Estimates from a network trained on simulations for real and hypothetical materials (not calculations):

Crystal & Symmetry & Functional & Bulk over shear modulus \\
\hline
Y2Ni4AlHo3 & P-4m2, #115 & ML-DFT-r2SCAN & 3.75 \\
Ti3Co6Ir8Pd4Pt3 & Pmm2, #25 & ML-DFT-r2SCAN & 2.18 \\